The numbers that follow are not calculations or measurements: all are machine-learned estimates of what the specified method would give. Some random noise has been added.

For an interface between PdGe and Si(001) containing a single Co interstitial (remark: an idealized interface), the dopant segregation energy at the estimated DFT-r2SCAN level of theory is -1.68 eV.
What does estimated DFT-r2SCAN give for the dopant segregation energy (best interface site relative to the semiconductor interior, negative if the interface is preferred) of an interstitial Cu atom at an interface site in the NbC/Si(001) stack (remark: an idealized interface)? -1.8 eV.
With exchange and correlation described by estimated DFT-r2SCAN, the segregation energy (best interface site versus semiconductor bulk, negative values favour pile-up) for substitutional S where Ni5Ga3 (relaxed from COD 1523251) meets Si(001) (remark: an idealized interface) is about -1.3 eV.
Estimated bulk-to-interface transfer energy (dopant energy at the best interface site minus that in the semiconductor) for one F atom in an interstitial position at the junction of Ca and Si(110) (remark: an idealized interface) (estimated DFT-r2SCAN): -4.0 eV.
Modelling interstitial C sitting between the a-AlLaO3 film and the Ge(001) surface (remark: an idealized interface; a learned potential made the glass) with estimated DFT-r2SCAN, one finds that the bulk-to-interface segregation energy is -1.1 eV.
Method: estimated DFT-r2SCAN; property: segregation energy (best interface site versus semiconductor bulk, negative values favour pile-up); structure: Ge occupying one Si site at the interface between Ni3B and Si(110) (remark: an idealized interface); value: -0.06 eV.
